A fitted model's guesses for materials that may not exist

compound; symmetry; theory; result
Zr4TaVIrPd12; P2_1/c, #14; ML-r2SCAN, from the Fermi surface; mean plasma frequency 2.47 eV
LuMg2InAl (112); I-4m2, #119; ML-DFT (r2SCAN); work function 3.89 eV